Calculated results with some random noise added

- HfO2 [P21/c], -5 state of substitutional Sc on the Hf sublattice diffusing with a Hf vacancy, monoclinic: approximate r2SCAN (remark: The guest and the vacancy have formal charges of one sign, so they may repel, and be kept together only by the definition) long-range migration barrier (along [0 0 1]) 2.61 eV
- alpha-Al2O3, C_O-C_O complex: approximate HSE06 (remark: C_O–C_O(+6) may not be converged; a level of C_O–C_O may be missing) binding energy associated with C_O(+3) + C_O(+3) → C_O–C_O(+6) 0.4 eV
- alpha-GaN, complex of substitutional Mn on the Ga sublattice and substitutional Si on the Ga sublattice: approximate HSE06 (+1/0) level measured from the valence band maximum 1.3 eV